Surrogate-model predictions

Q: What does ML-predicted HSE06 give for C in place of one N atom next to Cl substituting for N in wurtzite GaN?
A: The binding energy of the pair in charge state +1 is 1 eV.

Task: estimate the estimated HSE06 result for Cu at an interstitial site in the first coordination shell of an extra Si atom between lattice sites in diamond cubic Si.
Answer: binding energy of the neutral pair 1.43 eV

Q: What does ML-estimated HSE06 give for Al on Si's site next to S on N's site in β-Si3N4 (space group P63/m)?
A: The equilibrium binding energy at mid-gap is 0.86 eV.

Task: estimate the ML-predicted HSE06 result for substitutional N on the O sublattice paired with N replacing an O atom in monoclinic HfO2.
Answer: defect-pair binding energy for N_O(+2) + N_O(+2) → N_O–N_O(+4) 2.91 eV

Q: What does ML-HSE06 give for the nearest-neighbour configuration of substitutional Hf on the Zr site and substitutional S on the O site in monoclinic ZrO2?
A: The binding energy (positive if they attract) (Fermi level at the host's own trapped hole's level) is -0.02 eV.

Q: What does ML-HSE06 give for a vacancy of O next to interstitial Na in HfZrO4 (space group Pc) (an ordered alloy)?
A: The binding energy (positive if they attract) (v_O(-2) + Na_i(+1) → v_O–Na_i(-1)) is 1.37 eV.

Task: estimate the estimated HSE06 result for the 1NN complex of As occupying one N site with Si substituting for N in wurtzite AlN.
Answer: fixed-charge binding energy for As_N(0) + Si_N(+1) → As_N–Si_N(+1) 1.1 eV

Q: What does ML-HSE06 give for a complex of Mo replacing a B atom and Y replacing a B atom in h-BN?
A: The binding energy for Mo_B(-1) + Y_B(-1) → Mo_B–Y_B(-2) is 0.82 eV.

Task: estimate the estimated HSE06 result for the C-on-Si substitution next to one Ga atom in place of a host C atom in 4H-SiC.
Answer: binding energy (positive if they attract) (C_Si(0) + Ga_C(-1) → C_Si–Ga_C(-1)) 1.45 eV

Q: What does surrogate HSE06 give for an O_Si substitution next to an oxygen interstitial in alpha-quartz SiO2 (space group P3221)?
A: The pair binding energy at total charge +1 is 2.98 eV.

Q: What does estimated HSE06 give for the F_O-La_Ga pair in β-Ga2O3 (space group C2/m)?
A: The charge-neutral pair binding energy is 0.25 eV.

Q: What does ML-estimated HSE06 give for P at a site normally held by Se immediately neighbouring K at a site normally held by W in 2H-WSe2?
A: The energy lowering upon pairing, K_W(0) + P_Se(-1) → K_W–P_Se(-1) is 0.63 eV.

Q: What does ML-HSE06 give for silicon on the oxygen site paired with a Co_i interstitial in theta-Al2O3 (space group C2/m)?
A: The pair binding energy (Si_O(+1) + Co_i(+1) → Si_O–Co_i(+2)) is 1.08 eV.

Task: estimate the ML-HSE06 result for the C_O-C_O pair in litharge-type SnO.
Answer: binding energy (positive if they attract) (Fermi level at the conduction band's bottom) 1.34 eV

Task: estimate the ML-predicted HSE06 result for Al substituting for Ga next to In substituting for Ga in zinc-blende GaAs.
Answer: equilibrium binding energy at the conduction band's bottom -0.01 eV

Q: What does ML-HSE06 give for P on O's site next to a vacancy of Ga in crystalline InGaZnO4, with Ga and Zn ordered in rows?
A: The fixed-charge binding energy (q = +2) is 6.72 eV.